# Approximate values from a learned model for real and hypothetical materials

[ML-r2SCAN] Al6Pt2V3 (space group P-1, no. 2): resistivity × MFP along the best axis = 26 ×10⁻¹⁶ Ω m²
[ML-r2SCAN] HfAuGa5 (space group P4/mmm): resistivity × MFP along the best axis = 11 ×10⁻¹⁶ Ω m²
[ML-r2SCAN] Mg3Ir2Ge4 (space group P-1): resistivity × MFP along the best axis = 18 ×10⁻¹⁶ Ω m²
[ML-r2SCAN] In2La2Sn (space group C2/c, no. 15): resistivity × MFP along the best axis = 26 ×10⁻¹⁶ Ω m²
[ML-r2SCAN] YMg8Pt4 (space group I4/mmm): resistivity × MFP along the best axis = 14 ×10⁻¹⁶ Ω m²
[ML-r2SCAN] B2Co2N3Y3 (space group I4/mmm, no. 139): resistivity × MFP along the best axis = 24 ×10⁻¹⁶ Ω m²
[ML-r2SCAN] C3TaTi2 (space group P-3m1, no. 164): resistivity × MFP along the best axis = 12 ×10⁻¹⁶ Ω m²
[ML-r2SCAN] Ca2Ni4PbSb3 (space group P-4m2, no. 115): resistivity × MFP along the best axis = 12 ×10⁻¹⁶ Ω m²
[ML-r2SCAN] Sr3Y6ZrZn6Ni14 (space group P-3m1): resistivity × MFP along the best axis = 15 ×10⁻¹⁶ Ω m²
[ML-r2SCAN] Al2Pd4SrZn (space group R-3m, no. 166): resistivity × MFP along the best axis = 10 ×10⁻¹⁶ Ω m²
[ML-r2SCAN] Ga2OPd6 (space group P-62m, no. 189): resistivity × MFP along the best axis = 13 ×10⁻¹⁶ Ω m²
[ML-r2SCAN] MoNiPt6 (space group P4/mmm, no. 123): resistivity × MFP along the best axis = 11 ×10⁻¹⁶ Ω m²